Estimates for ideal, clean interfaces

NdS2 (100)/AlSb (100) junction by surrogate r2SCAN+rVV10 -> separation work 0.7 J m-2
Nb (110)/rhombohedral Ga2O3 (0001) junction by surrogate r2SCAN+rVV10 (remark: this method failed a lab check: work of separation) -> separation work 2.1 J m-2